Estimated by a model fitted to DFT

When I41/a SrZnF4(001)/I4/m CsAgO(110) is calculated with estimated r²SCAN+rVV10, the work of separation W_sep is 0.3 J/m2.